Surrogate-model predictions

Os(0001) deposited on B-terminated VB2(0001) (aluminium diboride structure) by estimated r2SCAN+rVV10 (remark: this method has passed no lab check, and failed one on pairs that react) → interfacial work of separation 4.61 J/m^2